Estimates, from a fitted model

# ML-estimated forbidden gap [eV]; ML-estimated Debye temperature [kelvins]; ML-estimated enthalpy of formation [eV/atom]; ML-estimated thermal conductivity [W/(m K)]; ML-estimated volume per atom V₀ [Å³]
La₄O₁₈Pd₁₂Se₆Sr₃ is 0.91 300 -1.73 2.63 15.60
K₂S₄SiSr is 4.16 251 -1.62 1.21 25.9
Bi2Tl3F9 is 3.90 168 -2.11 0.56 17.69
CeAs0.3V1.7IO9 is 2.36 322 -2.26 1.40 14.54
Se₃TbY is 1.54 242 -2.12 1.23 25.3
Ge₀.₀₀₁TePb₀.₉₉₉ is 0.30 168 -0.36 2.18 33.2
CsIn₂Na₅Te₆ is 2.07 138 -0.89 0.55 35.1
AlCl₃N₄S₄ is 3.32 188 -0.15 2.14 22.2